Properties predicted by machine learning for real and hypothetical materials (not calculations):

PtSi deposited on CdSe(000-1) was studied in ML-r2SCAN, where its interface energy equals 0.85 J/m².
Ag2AuCu2Zn2 (C2/m) was studied in ML-r2SCAN, where its formation energy equals -0.04 eV/atom.